Task: estimate the ML-r²SCAN result for LaMgNaSe3 (No. 11) (absolute temperature 300 K).
Answer: volumetric specific heat at constant volume 1.51 MJ/(m³ K)

Q: What does ML-r²SCAN give for FeInMg (No. 74)?
A: The second-order elastic constant C66 is 37.2 GPa.

Task: estimate the ML-r2SCAN+rVV10 and r2SCAN result for Bi2Sn2Te5 (No. 160).
Answer: total IR intensity 3922 km/mol

Task: estimate the ML-r2SCAN+U result for Gd3NbO18Ta2Ti3 (No. 62).
Answer: second-order elastic constant C13 118 GPa

Q: What does ML-HSE06 give for CaMn2Ni5O12 (R-3m)?
A: The predicted Eg (direct) is 1.86 eV.

Task: estimate the ML-HSE06 result for GaNbO8Sr4 (No. 65).
Answer: predicted SOC-corrected band gap 4.69 eV

Q: What does ML-r²SCAN give for MnV2Fe5Ir6Ru6 (P-6m2)?
A: The bandwidth of the spin-wave dispersion is 257 meV.

Q: What does ML-r2SCAN+rVV10 give for Ac6As3Bi2Y (No. 12)?
A: The cohesive energy including spin-orbit coupling is 4.62 eV/atom.

Q: What does ML-r²SCAN give for Cu8OsPb7Tb8 (No. 42) (remark: 4f moments left out)?
A: The net magnetization is 0.000 Bohr magnetons per atom.

Q: What does ML-r2SCAN+rVV10 give for BaSc2Te4 (No. 62)?
A: The electron effective mass along c is 0.82 mₑ.

Q: What does ML-r2SCAN+U give for Hf3Ni12GeO20 (P21)?
A: The volume dependence of the magnetic moment, ∂ln m/∂ln V is 0.14.

Task: estimate the ML-r2SCAN+U result for MnO3Sn (No. 148).
Answer: volume dependence of the magnetic moment, ∂ln m/∂ln V 0.10